A fitted model's guesses for possibly hypothetical materials (not simulated directly):

## TcSeS (F-43m)
ML-HSE06 hybrid DFT results
estimated minimum direct energy gap: 1.0 eV